Estimated by a model fitted to DFT

compound, space group, case, method, remark, result
IGZO, "P2/m, No. 10", "La_In-La_Zn complex, atomically ordered alloy", estimated HSE06, -, binding energy (positive if they attract) (Fermi level at mid-gap) 0.1 eV
polar orthorhombic hafnium oxide, "Pca21, No. 29", "interstitial Ru (Ru_i) diffusion, +2 charge state", ML-estimated HSE06, -, migration barrier 3.4 eV
3C-silicon carbide, "F-43m, No. 216", "vacancy-assisted diffusion of substitutional Zr on C sites, +1 charge state", ML-r2SCAN, -, migration barrier 6.02 eV
C, Fd-3m, "O migration by the vacancy mechanism, diamond-cubic, on C's site, paired with a vacancy of C, charge -2", ML-predicted r2SCAN, -, migration barrier 5.87 eV
monoclinic ZrO2, P21/c, vacancy of O next to a vacancy of O, ML-estimated HSE06, shallow levels aren't counted, transition level above valence band (+4/+3) 3.44 eV
zinc-blende indium phosphide, "F-43m, No. 216", "interstitial W (W_i) diffusion, +2 charge state", ML-predicted r2SCAN, -, migration barrier 1.3 eV
wurtzite gallium nitride, -, In_Ga-v_Ga complex, ML-predicted HSE06, -, binding energy (positive if they attract) (Fermi level at the valence band's top) 0.08 eV
ordered Hf0.5Zr0.5O2, "Pc, No. 7", "Ge_Zr-Sr_Zr complex, atomically ordered alloy", ML-estimated HSE06, shallow levels aren't counted, transition level above valence band (-2/-4) 4.57 eV
cubic gallium antimonide, -, Be_i-C_i complex, estimated HSE06, -, binding energy (positive if they attract) (between neutral defects) 1.66 eV
2H-molybdenum disulfide, -, As_S-C_i complex, ML-estimated HSE06, -, binding energy (positive if they attract) (Fermi level at the valence band's top) 1.39 eV
α-alumina, "R-3c, No. 167", Y_Al-Zr_Al complex, surrogate HSE06, -, binding energy (positive if they attract) (between neutral defects) 0.36 eV
alpha-SnO, P4/nmm, Na on Sn's site next to interstitial Fe, estimated HSE06, -, binding energy (positive if they attract) (between neutral defects) 1.36 eV
diamond cubic silicon, "Fd-3m, No. 227", Ag_Si-Na_i complex, ML-estimated HSE06, -, binding energy (positive if they attract) (Ag_Si(-2) + Na_i(+1) + e⁻ → Ag_Si–Na_i(-2)) 1.14 eV
cubic boron nitride, -, F_N-Co_i complex, ML-estimated HSE06, -, binding energy (positive if they attract) (F_N(+2) + Co_i(+1) → F_N–Co_i(+3)) -1.54 eV
β-Ga2O3, C2/m, Al on Ga's site next to P on Ga's site, ML-estimated HSE06, -, binding energy (positive if they attract) (Al_Ga(0) + P_Ga(+2) → Al_Ga–P_Ga(+2)) 0.03 eV
calcium fluoride, "Fm-3m, No. 225", P_Ca-v_F complex, estimated HSE06, -, binding energy (positive if they attract) (P_Ca(-1) + v_F(+1) → P_Ca–v_F(0)) 1.24 eV